# Learned estimates of DFT results (not calculations)

formula  space group  system  theory  energy of formation [eV]
Ti5Ge3  P6_3/mcm, No. 193  neutral missing Ti atom (v_Ti), Ti-rich  ML-r²SCAN  2.3
bismuth monoselenide  I4/mmm, No. 139  neutral missing Bi atom (v_Bi), Bi-rich  ML-r²SCAN  0.3